Crystal & Symmetry & Theory & ΔH$_{f}$ [eV/atom] \\
\hline
orthorhombic Ca$_{3}$YGe$_{2}$Pd$_{2}$Ru & Cmcm, orthorhombic & ML-rev-vdW-DF2 & -0.7 \\
tetragonal Ca$_{3}$Zr$_{3}$Zn$_{4}$Cu$_{8}$ & I4/mmm, tetragonal & ML-DFT-r2SCAN & -0.2 \\
hexagonal Mg$_{5}$AgPd$_{3}$ & P6$_{3}$/mcm, hexagonal & ML-DFT-r2SCAN & -0.5 \\
In2Si6Pt3 & P21/m & ML-DFT-r2SCAN & -0.4 \\
rhombohedral Al$_{6}$In$_{2}$Cu$_{7}$IrPd$_{4}$ & R3m, rhombohedral & ML-DFT-r2SCAN & -0.5 \\
monoclinic LiSc$_{5}$Si$_{8}$O$_{24}$ & C2, monoclinic & ML-r²SCAN+U+rVV10 & -3.4 \\
orthorhombic SrLaYScO$_{5}$Cl & Pcca, orthorhombic & ML-r²SCAN+rVV10 & -3.6 \\
triclinic Ga$_{7}$BiO$_{12}$ & P$\bar{1}$, triclinic & ML-DFT-HSE06 & -1.8 \\